Surrogate-model predictions

| Compound | Symmetry | System | Method | Result |
|---|---|---|---|---|
| wurtzite BeO | - | As_O with a neighbouring V_O [+1] | surrogate HSE06 | migration barrier 3.31 eV |
| TiO2 | P42/mnm | O-site As with an adjacent O vacancy in charge state +1, rutile | ML-HSE06 | diffusion barrier 1.86 eV |
| orthorhombic YF3 | - | As substituting F and migrating via a F vacancy, q = +1 | ML-r2SCAN | migration barrier 1.57 eV |
| In2O3 | Ia-3 | diffusing Cd interstitials in charge state +2, bixbyite | ML-estimated r2SCAN | energy barrier for diffusion (excluding formation) 0.79 eV |
| HfSiO4 | - | P_O with a neighbouring V_O carrying total charge -1, zircon-type | ML-r2SCAN | activation energy for migration 3.96 eV |
| GeO2 | P42/mnm | W substituting Ge and migrating via a Ge vacancy with charge -2, rutile | ML-HSE06 | rate-limiting migration barrier 3.53 eV |
| silicon | - | Se on interstitial sites in the 0 charge state | estimated r2SCAN | diffusion barrier 1.43 eV |
| BAs | F-43m | interstitial carbon diffusion, zinc-blende, charge +2 | estimated r2SCAN | migration barrier 1.25 eV |
| SiC | P63mc | tin migration by the vacancy mechanism, 4H, on C's site, paired with a vacancy of C, charge 0 | surrogate r2SCAN | migration energy 5.42 eV |
| SnO | P4/nmm | Si migration by the interstitial mechanism, tetragonal, charge +4 | surrogate r2SCAN | hopping barrier for long-range diffusion 1.48 eV |
| rhombohedral LiTaO3 | - | diffusing Sb interstitials in the +3 charge state | ML-estimated r2SCAN | migration enthalpy 2.03 eV |
| CdTe | - | Ge_Cd with a neighbouring V_Cd in the 0 charge state, zinc-blende | surrogate HSE06 | energy barrier for diffusion (excluding formation) 1.85 eV |
| CaF2 | Fm-3m | interstitial Cr diffusion, fluorite-type, charge +1 | ML-predicted r2SCAN | migration energy 1.98 eV |
| zinc-blende InP | - | Bi interstitial in the +3 charge state | ML-r2SCAN | migration energy 1.43 eV |
| Sc2O3 | - | C_int, q = +2, bixbyite | ML-r2SCAN | kinetic barrier to long-range diffusion 1.61 eV |
| La2O3 | - | +3 state of Bi on interstitial sites, hexagonal | estimated HSE06 | migration barrier 1.25 eV |
| ZnTe | - | S on Te moving with a neighbouring V_Te, q = +2, zinc-blende | estimated r2SCAN | migration energy 1.47 eV |
| ordered zinc-blende Si0.5Ge0.5 | - | vanadium interstitial migration, +2 charge state | ML-estimated r2SCAN meta-GGA | migration barrier 1.45 eV |
| zinc-blende ZnS | - | Ta(i) carrying total charge +1 | surrogate r2SCAN | kinetic barrier to long-range diffusion 1.12 eV |
| Si2N2O | Cmc21 | Cl substituting N and migrating via a N vacancy in charge state +1, orthorhombic | ML-r2SCAN | diffusion barrier 4.72 eV |
| HfO2 | - | C_O–V_O complex in the +2 charge state, polar orthorhombic | surrogate r2SCAN | activation energy for migration 1.47 eV |
| zinc-blende GaAs | - | mobile interstitial Zr carrying total charge +4 | surrogate HSE06 | hopping barrier for long-range diffusion 2.15 eV |
| WS2 | P63/mmc | +2 state of Cu_int, bulk 2H | ML-estimated r2SCAN | rate-limiting migration barrier 0.61 eV |
| Y2O3 | Ia-3 | Sr migration by the vacancy mechanism, bixbyite, on Y's site, paired with a vacancy of Y, charge -4 | estimated HSE06 | long-range migration barrier 2.58 eV |
| hcp Co | - | K substituting Co and migrating via a Co vacancy | ML-predicted r2SCAN | hopping barrier for long-range diffusion 1.52 eV |
| MoS2 | P63/mmc | H_i in the -1 charge state, bulk 2H | ML-estimated HSE06 | migration barrier 1.09 eV |
| GaSb | F-43m | interstitial fluorine diffusion, zinc-blende, charge -1 | ML-predicted r2SCAN | energy barrier for diffusion (excluding formation) 0.95 eV |
| Al2O3 | C2/m | migration of interstitial palladium, θ-phase, charge +1 | ML-HSE06 | long-range migration barrier 0.37 eV |
| diamond | - | +1 state of diffusing Ru interstitials | ML-predicted HSE06 | migration barrier 2.84 eV |
| InGaAs2 | - | Zn on interstitial sites carrying total charge 0, ordered zinc-blende | surrogate HSE06 | long-range migration barrier 0.59 eV |
| YOF | R-3m | W hopping via vacancies, rhombohedral, on Y's site, paired with a vacancy of Y, charge -2 | ML-r2SCAN | migration energy 3.52 eV |
| AlAs | F-43m | mobile interstitial Au with charge +1, zinc-blende | ML-estimated r2SCAN | hopping barrier for long-range diffusion 0.42 eV |